Estimates for ideal, clean interfaces

ML-estimated r2SCAN+rVV10 gives I-43d Cu15Si4(110) on P63/mmc Zr(10-10) a work of separation of 3.67 J/m².
ML-estimated r2SCAN+rVV10 predicts that I4_1/a ZrGeO4(112) with a P6_3/mmc MoTe2(0001) overlayer has a work of separation of 0.48 J/m².
ML-estimated r2SCAN+rVV10 predicts that P4_2/nmc HfO2(001) with a Pm-3n W(100) overlayer (remark: this method failed a lab check: work of separation) has a work of separation of 2.81 J/m².
ML-estimated r2SCAN+rVV10 predicts that Cu(111) on LaGaO3(120) (orthorhombic perovskite structure) (remark: this method failed a lab check: a work of adhesion's change between two substrates) has a work of separation of 1.1 J/m².
ML-estimated r2SCAN+rVV10 gives P-3m1 Mg3Sb2(01-11) with a F-43m BP(110) overlayer a work of separation of 0.94 J/m².
ML-estimated r2SCAN+rVV10 gives a film of Rh(111) on Na2O(111) (remark: this method failed a lab check: a work of adhesion's change between two substrates) a work of separation of 0.62 J/m².
ML-estimated r2SCAN+rVV10 gives P4/mmm MnPt(110) with a Fm-3m TiN(100) overlayer a work of separation of 1.94 J/m².
ML-estimated r2SCAN+rVV10 gives Pnma BaCO3(001) with a P6_3/mmc Ti2GaN(0001) overlayer (remark: this method failed a lab check: work of separation) a work of separation of 0.43 J/m².
ML-estimated r2SCAN+rVV10 gives Pnnm CaCl2(110) with a F-43m ZnTe(110) overlayer a work of separation of 0.27 J/m².
ML-estimated r2SCAN+rVV10 gives P6_3/mmc Tl(0001) with a Pm-3m LaPb3(100) overlayer a work of separation of 1.11 J/m².
ML-estimated r2SCAN+rVV10 gives P6_3/mmc TiSe(10-10) with an I4/m Zr5Te4(110) overlayer a work of separation of 0.6 J/m².
ML-estimated r2SCAN+rVV10 predicts that P4_2/mbc SeO2(100) with an I-42d SiO2(101) overlayer has a work of separation of 1.27 J/m².
ML-estimated r2SCAN+rVV10 gives F-43m NiMnSb(111) with a Pm-3m RuAl(111) overlayer a work of separation of 5.72 J/m².
ML-estimated r2SCAN+rVV10 predicts that P6/mmm ThNi2(0001) with a Pnma PtSi(101) overlayer has a work of separation of 3.7 J/m².
ML-estimated r2SCAN+rVV10 predicts that a film of TiAl(101) on ZnAl2O4(001) (remark: this method failed a lab check: a work of adhesion's change between two substrates) has a work of separation of 1.47 J/m².
ML-estimated r2SCAN+rVV10 gives P6/mmm YGa2(10-11) with an Im-3m Mo(100) overlayer a work of separation of 3.36 J/m².
ML-estimated r2SCAN+rVV10 predicts that I-42d AgAlTe2(101) with an I4/mmm Ba2PbO4(110) overlayer has a work of separation of 1.59 J/m².
ML-estimated r2SCAN+rVV10 predicts that I4/mcm W5Si3(101) with a Fm-3m Ir(111) overlayer has a work of separation of 5.34 J/m².
ML-estimated r2SCAN+rVV10 gives P-3m1 CaI2(0001) with a Fm-3m Al(111) overlayer (remark: this method failed a lab check: work of separation) a work of separation of 0.21 J/m².
ML-estimated r2SCAN+rVV10 gives P6_3/mmc LaSeF(10-14) with an Im-3m Fe(110) overlayer (remark: this method failed a lab check: work of separation) a work of separation of 1.6 J/m².
ML-estimated r2SCAN+rVV10 predicts that Pnma Sr2Si(100) with a Fd-3m ZrMo2(111) overlayer (remark: this method failed a lab check: work of separation) has a work of separation of 2 J/m².
ML-estimated r2SCAN+rVV10 gives P2_12_12 Pd7Se4(010) with a Fm-3m Cu(111) overlayer a work of separation of 2.55 J/m².
ML-estimated r2SCAN+rVV10 gives P6_3/mmc PtSb(10-10) with a R-3m PdCoO2(01-12) overlayer a work of separation of 1.07 J/m².
ML-estimated r2SCAN+rVV10 gives Fd-3m LiGa(100) with a P2_13 CoSi(100) overlayer a work of separation of 2.43 J/m².